Machine-learning estimates, not calculations

CoAl(110)/PdCoO2(0001) junction | ML-predicted r²SCAN+rVV10 | work of separation: 5.1 J/m²
Fm-3m Co2MnSn(110) on Im-3m V(110) | ML-predicted r²SCAN+rVV10 | work of separation: 5.2 J/m²
Nb3Au(111)/tetragonal ZrO2(101) junction | ML-predicted r²SCAN+rVV10 (remark: this method failed a lab check: work of separation) | work of separation: 2.2 J/m²
Pt(110)/Ti3AlN(110) junction | ML-predicted r²SCAN+rVV10 | work of separation: 7.5 J/m²